Neither calculated nor measured, every value below is a machine-learned model's estimate of what the named method would find. Some random noise has been added.

According to surrogate r²SCAN, the dopant segregation energy for the Pt/Si(110) interface with a substitutional indium atom (remark: an idealized interface) equals -2.4 eV.
With the surrogate r²SCAN functional, the segregation energy (final minus initial energy as the dopant leaves the semiconductor interior for the best interface site) for an interstitial sulfur atom at the boundary between SiGe(100) and a film of Yb₃Ge₅ (remark: an idealized interface) works out to -5.66 eV.
The surrogate r²SCAN number for the bulk-to-interface segregation energy of the Zn_Ge substitutional defect at the Ge(100) face beneath a layer of Ca₅Si₃ (remark: an idealized interface) is -1.2 eV.
For phosphorus on a host lattice site at the plane of contact between Au and Ge(111) (remark: an idealized interface), the segregation energy per dopant atom at the surrogate r²SCAN level of theory is -1.13 eV.
Within surrogate r²SCAN, the segregation energy per dopant atom for the Os/SiGe(100) heterointerface hosting boron at a site normally held by Si (remark: an idealized interface) comes to -0.9 eV.
According to surrogate r²SCAN, the dopant segregation energy (best interface site relative to the semiconductor interior, negative if the interface is preferred) for carbon at an interstitial site at the Si(100) face beneath a layer of TiIr₃ (remark: an idealized interface) equals -3.2 eV.
